crystal & space group & system & theory & remark & result \\
\hline
ZnRh2Se4 & Fd-3m & Er on Zn's site & ML-HSE06 & further charges may be stable; 4f levels left out & ε(+/0) − E$_v$ 1.3 eV \\
ScPd$_3$ (100)/germanium (100) stack & - & - & ML-r2SCAN+rVV10 & this method failed a lab check & interfacial work of separation 3.0 J m⁻² \\
monolayer ZrS3 on Bi(0001) & - & - & ML-r2SCAN+rVV10 with HSE06 band edges & this method failed a lab check & n-type barrier height 0.1 eV \\
CdInSbS & #29 & - & ML-r2SCAN+rVV10 & - & estimated energy gap 0.6 eV \\
Fe$_5$Au$_6$Ge & #71 & (001) slab & ML-r2SCAN & - & workfunction 4.7 eV \\
K3CdNiTe4S4 & Pban & K migration by the vacancy mechanism, charge: 1, path: the easiest & ML-r2SCAN on a learned potential's paths & - & migration barrier 0.5 eV \\
gallium(II) sulfide (0001)/antimony telluride (0001) & - & - & ML-r2SCAN+rVV10 with HSE06 band edges & - & valence-band offset (GaS minus Sb$_2$Te$_3$) -1.3 eV \\
ScCdAsSe & #156 & - & ML-DD-r2SCANH with spin-orbit coupling & - & estimated energy gap 1.5 eV \\
Cs$_3$KInSn$_4$P$_5$ & #2 & V$_\text{P}$ defect & ML-HSE06 & further charges may be stable & ε(+/0) − E$_v$ 0.8 eV \\
amorphous alumina–crystalline PdAlN$_2$ interface & - & - & ML-r2SCAN & a learned potential made the glass & unrelaxed work of separation 1.9 J m⁻² \\
Ge$_2$RhIrB$_2$ & #31 & (120) slab & ML-r2SCAN & - & surface formation energy 1.4 J m⁻² \\
lithium (110)–lithium niobate-type lithium tantalate (11−20) interface & - & - & ML-r2SCAN+rVV10 with HSE06 band edges & - & n-type barrier height 0.5 eV \\
InGaAs$_2$ (001) contacted by AuPb$_2$ & - & - & ML-r2SCAN & - & specific interfacial energy 0.6 J m⁻² \\
Sn$_2$Pb$_2$SO$_3$ & #215 & (331) slab & ML-r2SCAN+rVV10 & - & ionization potential 4.5 eV \\
SrNd$_2$O$_4$ & #63 & - & ML-HSE06 & - & optical permittivity ε$_{opt}$ 3.8 \\
Ca2Ba6Al & Fm-3m & - & ML-r2SCAN & - & ρ(300 K) 86 μΩ cm \\
germanium(IV) fluoride & #139 & - & ML-r2SCAN & - & ε(0) 8 \\
zinc diselenite & #60 & Sc$_\text{O}$ defect & ML-DD-RSH-CAM & further charges may be stable & ε(+/0) − E$_v$ 3.3 eV \\
monolayer WSe2 on Cu(100) & - & - & ML-r2SCAN+rVV10 with HSE06 band edges & this method failed a lab check & n-type barrier height 0.7 eV \\
ScSb$_3$Te$_6$ & #166 & Se$_\text{Sb}$ defect & an ML model of the study of a defect (r2SCAN+rVV10, against HSE06's band edges) & further charges may be stable & E$_f$(defect) at E$_F$ = (E$_V$ + E$_C$)/2 for the most favorable chemical potentials 1.1 eV \\
junction between silver tantalate and Sr$_{0.5}$Ba$_{0.5}$ZrO$_3$, coherently strained to (001)-oriented LaLuO$_3$ & - & - & an ML model of a dielectric-dependent hybrid + spin-orbit coupling & this method failed a lab check & valence-band offset (AgTaO$_3$ minus Ba$_{0.5}$Sr$_{0.5}$ZrO$_3$) 0.9 eV \\
Ni$_3$Nb$_5$O$_{15}$ & #127 & Ni–Nb antisite pair, charge: 0 & ML-r2SCAN & - & antisite pair formation energy (nearby sites) 0.9 eV \\
In$_5$Se & #12 & - & ML-r2SCAN+rVV10 & - & ΔE$_f$ -0.2 eV per atom \\
potassium tetrathiophosphate & #31 & (105) slab & ML-r2SCAN+rVV10 & - & ionization potential 4.2 eV \\